Predictions of a model fitted to DFT for known or invented materials:

| Compound | Symmetry | Method | Result |
|---|---|---|---|
| Sc3Hf2Ge3 | P63/mcm | ML-r²SCAN | ħω_p (r²SCAN) 2.15 eV |
| monoclinic Zr5P4 | C2/m | ML-r²SCAN | ħω_p 2.77 eV |
| ThSi2B2C | I4/mmm | ML-r²SCAN | ħω_p 4.94 eV |
| tetragonal GaSr5Si2 | I4/mcm | ML-r²SCAN | ħω_p 1.56 eV |
| monoclinic RuMgY | P21/c | ML-r2SCAN, from the Fermi surface | mean plasma frequency 2.34 eV |
| tetragonal AuPd4Sr2Ge3 | P-4m2 | ML-r²SCAN | ħω_p 4.67 eV |
| tetragonal MnNbB2 | I-4m2 | ML-r²SCAN | ħω_p (r²SCAN) 2.67 eV |
| Mg2Pd7Sb2 | Pm-3m | ML-r²SCAN | ħω_p 4.44 eV |
| tetragonal AuAg2Ca5 | I4/mcm | ML-r²SCAN | ħω_p 3.06 eV |
| Sr2Ca4Dy2AlO2 | R3 | ML-r²SCAN | ħω_p 1.71 eV |
| tetragonal AlZn4Au3La2 | P-4m2 | ML-r²SCAN | ħω_p 4.40 eV |
| Sc2MgIn5 | Pbam | ML-r²SCAN | ħω_p 4.82 eV |